compound	space group	case	theory	remark	result
glassy Bi2O3-ZrO2-Ta2O5 (molar ratio 30.6:61.1:8.3)	-	-	ML-r2SCAN meta-GGA	a learned potential made the glass	ε(0) 25.3
CuAlS2 (110) [I-42d]/Ga2AsP (001) [P-4m2] [zincblende (100)] junction	-	-	ML-r2SCAN+rVV10 with HSE06 band edges	-	valence band discontinuity ΔE_v (positive if higher in the film) -0.74 eV
film of Y3Si5 on 6H-SiC (000-1)	-	-	ML-r2SCAN meta-GGA	-	γ_int 1.64 J/m^2
Sr3Ga2O6	I4/mmm	La on Sr's site	ML-r2SCAN with HSE06 band edges	further charges may be stable	(1+/0) CTL above the VBM 2.85 eV
orthorhombic RhCu2O4 (301) surface	Imma	-	ML-r2SCAN meta-GGA	-	specific surface energy 1.27 J/m^2
Ti3AlN (110) [Pm-3m] grown on InTaO4 (110) [P2/c]	-	-	ML-r2SCAN+rVV10	this method failed a lab check	work of separation 3.84 J/m^2
tetragonal LiGeBO4	I-4	-	ML-HSE06 hybrid DFT	without LO-TO splitting	highest-frequency Γ mode without LO–TO splitting 1013 cm^-1
tetragonal CoTa2Nb (120) surface	P42/n	-	ML-r2SCAN meta-GGA	-	specific surface energy 2.71 J/m^2
film of K on GaN (000-1)	-	-	ML-r2SCAN with HSE06 band edges	this method failed a lab check	n-SBH 2.65 eV
C4H10Hg2O6P2	P21/c	-	ML-HSE06 hybrid DFT	-	estimated band gap 4.59 eV
monoclinic K4As2O7	C2/c	H_{i}	ML-r2SCAN with HSE06 band edges	further charges may be stable	(1+/0) CTL above the VBM 3.66 eV
rhombohedral GaIn4Mg2Ba	R-3m	-	ML-r2SCAN meta-GGA	-	plasma frequency ω_p 5.14 eV
tetragonal CuBa2Ge2O7	P-42m	-	ML-HSE06 hybrid DFT	-	estimated band gap 3.79 eV
La2CuAu3	Fmmm	-	ML-r2SCAN meta-GGA	-	estimated band gap 0.00 eV
orthorhombic Co15GaSi14Ge2	Fmm2	-	ML-r2SCAN meta-GGA	-	shear modulus of elasticity 114 GPa
Rh2Si on AlN(0001)	-	-	ML-r2SCAN with HSE06 band edges	this method failed a lab check	n-SBH 2.70 eV
monoclinic Cd5Mg5Se2S8	Pc	-	ML-r2SCANh	-	static dielectric constant ε_0 7.4
PbHfO3/Ca0.5Ba0.5SnO3 interface, pseudomorphic on PbHfO3(001)	-	-	an ML model of a dielectric-dependent hybrid + spin-orbit coupling	this method failed a lab check	valence band discontinuity ΔE_v (positive if higher in the first layer) 1.42 eV
LaSc2Se3	Immm	-	ML-r2SCAN+rVV10	-	plasma frequency ω_p 4.80 eV
amorphous Ge6Se58Te36	-	-	ML-r2SCAN+rVV10	a learned potential made the glass	E_form 0.05 eV/atom
ε-tantalum mononitride	P-62m	-	ML-r2SCAN meta-GGA	-	electron-phonon resistivity at 300 K 10.4 uOhm cm
Si3N4 (10-10) [P63/m] with a PtSe2 (0001) [P-3m1] overlayer	-	-	ML-r2SCAN+rVV10 with HSE06 band edges	this method failed a lab check	n-SBH 4.34 eV
largely disordered Cd gate electrode on amorphous ZrO2, interfacial oxygen 7 nm⁻²	-	-	ML-r2SCAN meta-GGA	a learned potential made the glass	work of separation with slabs frozen at the interface geometry 3.40 J/m^2
AlP0.375As0.625/AlP interface, pseudomorphic on GaAs(001)	-	-	ML-HSE06 + spin-orbit coupling	this method failed a lab check	conduction band discontinuity ΔE_c (positive if higher in the second layer) -0.26 eV